At the ML-r2SCAN with hybrid band edges level, amorphous P₀.₉Ho₀.₁O₂.₄/GaN (remark: a learned potential made the glass; this method failed a lab check; 4f levels left out) shows a conduction band offset of P₀.₉Ho₀.₁O₂.₄ with respect to GaN of 4.82 eV. According to ML-HSE06, a N dopant on a S site (N_S) in TaNbTl₃Cu₃S₈ (P31m) (remark: further charges may be stable) has an acceptor ionization energy (0/−) of 0.23 eV. At the ML-r2SCAN level, a single Ti ↔ Ta site swap in TaTi (Pmma) (charge: 0) shows a close anti-site pair energy of 0.06 eV. At the ML-r2SCAN level, Cs₂Sr(SO₃)₂ (R-3m) shows a conduction-band effective mass of 2.14 m_0. According to ML-r2SCAN+rVV10, cubic LiTl(110) on top of cubic Nb(110) (remark: this method failed a lab check) has a work of separation of 2.25 J/m². According to ML-r2SCAN, C7H17NaO10 (P21) has a static dielectric constant of 4.24. According to ML-r2SCAN, Li₇BiS₂ (Immm) has an estimated electronic band gap of 1.44 eV. At the ML-r2SCAN level, the KCa₄Co₈GaGe₇ (110) surface (I4mm) shows a work function φ of 3.37 eV. According to ML-r2SCAN, Zn₂LaAlO₆ (P2₁/c) has a static dielectric constant of 18.6. According to ML-HSE06, the (10-17) surface of RbAmO2 (R-3m) (from the bulk band edges) has an IP of 2.91 eV. According to ML-r2SCAN+rVV10, GeH4 (I41/amd) has a ΔHf of 0.12 eV/atom. According to ML-r2SCAN, Ca₃TaMnNi₄ (Pnma) has a G of 31.5 GPa. At the ML-HSE06 level, Li₂Ti₁₂O₂₅ (P1) shows a ΔHf of -3.13 eV/atom. At the ML-r2SCAN level, Pb7Cl2F12 (P-6) (at 300 K) shows a lattice thermal conductivity κl in the absence of isotopic disorder of 0.76 W/(m·K). According to ML-r2SCAN+rVV10, Ge₄₇Se₁₉S₃₄ glass (remark: a learned potential made the glass) has an energy of formation of -0.16 eV/atom. According to ML-r2SCAN+rVV10 with HSE06 band edges, Pd(001) in contact with YVO₄(110) has a Schottky barrier Φn of 0.73 eV. According to ML-HSE06 + SOC, the InAlAs (In fraction 0.75)–In₀.₆₈₇₅Ga₀.₃₁₂₅As₀.₃₇₅P₀.₆₂₅ heterointerface, pseudomorphic on InSb(001) (remark: this method failed a lab check) has a valence band offset of In₀.₇₅Al₀.₂₅As with respect to In₀.₆₈₇₅Ga₀.₃₁₂₅As₀.₃₇₅P₀.₆₂₅ of -0.06 eV. According to ML-r2SCAN+rVV10, Cs₃InBr₄ (Cmmm) has a hole effective mass of 4.6 m_0. According to ML-r2SCAN with HSE06's shift, (P₂O₅)₀.₃₆₉(SiO₂)₀.₃₈₅(B₂O₃)₀.₁₆₉(BaO)₀.₀₇₇ glass (remark: a learned potential made the glass; this method failed a lab check) has an estimated Tauc gap energy ET of 7.49 eV. According to an ML model of the study of adsorption in HSE06 (starting from r2SCAN's structures), the Hf₂SiP₃ (001) surface (P-4m2) has a hydrogen adsorption energy calculated with the HSE06 hybrid functional of -0.60 eV. At the ML-r2SCAN level, RhNiSb₆ (C2/m) shows a ΔHf of -0.26 eV/atom. According to ML-HSE06 on a learned potential's paths, Cu interstitial migration in BaYCuSe₃ (Cmcm) (ion charge: 1, path: the easiest) has a migration energy ΔEm of 0.61 eV. At the ML model of the study of adsorption in HSE06+D4 (starting from r2SCAN's structures) level, the La₃Pd₈Au (01-18) surface (R3m) shows an E_ads of CO (HSE06+D4) of -1.88 eV. At the ML-r2SCAN+rVV10 with HSE06 band edges level, an orthorhombic TaB(010)/rhombohedral LaCuO₂(01-12) Schottky contact (remark: this method failed a lab check) shows a Schottky barrier Φn of 1.15 eV.